Calculated results with some random noise added

According to approximate HSE06, a complex of Au on the Si site and a Li_i interstitial in silicon has a transition level below conduction band (0/-1) of 0.77 eV.
According to approximate HSE06, the nearest-neighbour configuration of substitutional As on the Si site and the C_O substitutional defect in α-quartz SiO2 (remark: As_Si–C_O can rearrange into a lower defect) has a E_C − ε(0/-1) of 2.42 eV.